Machine-learning estimates for known or invented materials (not simulated directly):

[ML-DFT (r2SCAN)] MgTi3 (space group P-6m2): crystal binding energy relative to isolated atoms = 3.88 eV/atom